Throughout this document, values are a machine-learned model's estimates of what the named functional would produce, not calculations or measurements. Some random noise has been added.

For the relaxed separation energy per unit area for the Pt(111)/PdCoO2(01-12) (delafossite structure) interface after the addition of S at a dose of 6.8e14 cm^-2 (remark: not checked against measurements), the surrogate r2SCAN value is 0.32 J/m².
The surrogate r2SCAN data give the film-substrate work of separation (including relaxation, with the impurity remaining on the surface where it is more stable) for an interface holding an amount of Cl equivalent to 1/2 ML between Rh(001) and LaScO3(100) (orthorhombic perovskite structure) (remark: not checked against measurements) as about 0.40 J/m2.
For Cu(111) on LaGaO3(100) (orthorhombic perovskite structure) with 11.7 atoms of S per square nanometre between them (remark: not checked against measurements), the relaxed film-substrate work of separation at the surrogate r2SCAN level of theory is 0.3 J/m².
Method: surrogate r2SCAN+rVV10; property: work of separation (relaxed separated slabs minus the joined interface, per unit area, with the impurity on its preferred side); structure: the Co(0001)-on-Pt-ended delafossite-type PtCoO2(0001) interface carrying 8.3e14 B atoms per square centimetre (remark: this method has passed no lab check, and failed one on pairs that react); value: 5.7 J/m2.
Within the surrogate r2SCAN+rVV10 approximation, the relaxed interfacial work of separation for Cu(001) bonded to rock salt-type TaN(001) with a sheet density of 8.3e14 Mn atoms per cm² in between (remark: this method has passed no lab check, and failed one on pairs that react) takes the value 4.11 J/m2.
In the surrogate r2SCAN description of Pd(001) on baddeleyite-type HfO2(111) with O at a coverage of 0.33 ML where the two meet (remark: not checked against measurements), the relaxed separation energy per unit area is 1.0 J/m².
When the CuPd(110)/VN(001) (rock salt structure) stack with an amount of S equivalent to 2/3 ML between the layers (remark: not checked against measurements) is treated with surrogate r2SCAN, the relaxed work of separation (cost per unit area of detaching the film, with the impurity on the more favourable face) is 1.2 J/m2.
As for rock salt-type SrO(110) coated with Ir(111), with F at an areal density of 8.9 nm^-2 at the boundary (remark: not checked against measurements), the relaxed separation work (lower of the values for leaving the impurity on the film or on the substrate) with surrogate r2SCAN comes out at 1.3 J/m2.
When Cu(111)/rock salt-type TiN(110) with S impurities at 7.9e14 cm⁻² between film and substrate (remark: not checked against measurements) is treated with surrogate r2SCAN, the film-substrate work of separation (including relaxation, with the impurity remaining on the surface where it is more stable) is 1.5 J/m2.
Note that the surrogate r2SCAN work of separation for the Sc(0001)/CrB-type VB(111) stack with O at a dose of 1.3e15 cm^-2 between the layers (remark: not checked against measurements) is 2.3 J/m².
For a system consisting of an overlayer of Ce(111) on rock salt-type ZrC(001) with a sheet density of 1.4e15 O atoms per cm² at the buried interface (remark: not checked against measurements), the surrogate r2SCAN relaxed separation work is about 1.1 J/m2.
